Machine-learning estimates for materials that may not exist (not first-principles results).

We ran ML-r2SCAN with hybrid band edges on an a-Zr0.8Ca0.2Se1.8 gate dielectric on WS2 monolayer (remark: a learned potential made the glass; this method failed a lab check) and found that its conduction band offset ΔE_c (positive if lower in the semiconductor) is 0.8 eV.
We ran ML-r2SCAN with hybrid band edges on an a-B0.7Al0.3O1.5 gate dielectric on GaAs (remark: a learned potential made the glass; this method failed a lab check) and found that its conduction band offset ΔE_c (positive if lower in the semiconductor) is 3.8 eV.
When amorphous Si0.6Zr0.4O2 on monolayer MoS2 is calculated with ML-r2SCAN with hybrid band edges (remark: a learned potential made the glass; this method failed a lab check), the conduction band offset ΔE_c (positive if lower in the semiconductor) is 2.4 eV.
When an a-La0.7Er0.3O1.5 gate dielectric on MoS2 monolayer is calculated with ML-r2SCAN with hybrid band edges (remark: a learned potential made the glass; this method failed a lab check; 4f levels left out), the conduction band offset ΔE_c (positive if lower in the semiconductor) is 3.7 eV.
We ran ML-r2SCAN with hybrid band edges on an a-Pr0.9Ti0.1O0.94N0.4 gate dielectric on Ga2AsP (remark: a learned potential made the glass; this method failed a lab check; 4f levels left out) and found that its conduction band offset ΔE_c (positive if lower in the semiconductor) is 0.7 eV.
When an a-La2O3 gate dielectric on SiGe3 is calculated with ML-r2SCAN with hybrid band edges (remark: a learned potential made the glass; this method failed a lab check), the conduction band offset ΔE_c (positive if lower in the semiconductor) is 2.4 eV.
When an a-Ba2Ga2O5 gate dielectric on GaN is calculated with ML-r2SCAN with hybrid band edges (remark: a learned potential made the glass; this method failed a lab check), the conduction band offset ΔE_c (positive if lower in the semiconductor) is 1.2 eV.
When amorphous Zr0.7Nd0.3O1.85 on 4H-SiC is calculated with ML-r2SCAN with hybrid band edges (remark: a learned potential made the glass; this method failed a lab check; 4f levels left out), the conduction band offset ΔE_c (positive if lower in the semiconductor) is 0.3 eV.
We ran ML-r2SCAN with hybrid band edges on amorphous Ca2Ga2O5 on GaN (remark: a learned potential made the glass; this method failed a lab check) and found that its conduction band offset ΔE_c (positive if lower in the semiconductor) is 0.9 eV.
We ran ML-r2SCAN with hybrid band edges on an a-SiO1.71N0.19 gate dielectric on InAs (remark: a learned potential made the glass; this method failed a lab check) and found that its conduction band offset ΔE_c (positive if lower in the semiconductor) is 4.9 eV.
When an a-Ti0.7Ca0.3O1.7 gate dielectric on Si is calculated with ML-r2SCAN with hybrid band edges (remark: a learned potential made the glass; this method failed a lab check), the conduction band offset ΔE_c (positive if lower in the semiconductor) is 0.5 eV.
When an a-Sr0.7Hf0.3O1.3 gate dielectric on MoTe2 monolayer is calculated with ML-r2SCAN with hybrid band edges (remark: a learned potential made the glass; this method failed a lab check), the conduction band offset ΔE_c (positive if lower in the semiconductor) is 2.9 eV.
We ran ML-r2SCAN with hybrid band edges on an a-Al0.5Ta0.5O1.22N0.52 gate dielectric on SiGe (remark: a learned potential made the glass; this method failed a lab check) and found that its conduction band offset ΔE_c (positive if lower in the semiconductor) is 0.9 eV.
When an a-Y0.9Mg0.1O1.45 gate dielectric on GaN is calculated with ML-r2SCAN with hybrid band edges (remark: a learned potential made the glass; this method failed a lab check), the conduction band offset ΔE_c (positive if lower in the semiconductor) is 1.4 eV.
We ran ML-r2SCAN with hybrid band edges on an a-B2Hf2O7 gate dielectric on Si3Ge (remark: a learned potential made the glass; this method failed a lab check) and found that its conduction band offset ΔE_c (positive if lower in the semiconductor) is 2.3 eV.
When an a-Ti0.7Sn0.3Se2 gate dielectric on MoS2 monolayer is calculated with ML-r2SCAN with hybrid band edges (remark: a learned potential made the glass; this method failed a lab check), the conduction band offset ΔE_c (positive if lower in the semiconductor) is 0.8 eV.